Hf in Cu at 700 K by ML-r2SCAN -> ΔG_seg (bulk → GB) -0.84 eV
Al(Re) alloy at 850 K by ML-r2SCAN -> ΔG_seg (bulk → GB) -0.29 eV